1. Bi2PbMgO6(31-2) surface [Cm, No. 8]: ML-r²SCAN ionization potential 5.93 eV
2. a-La0.6Sr0.4O1.3/gallium nitride heterojunction: ML-r²SCAN with hybrid band edges (remark: a learned potential made the glass; this method failed a lab check) electron barrier 1.43 eV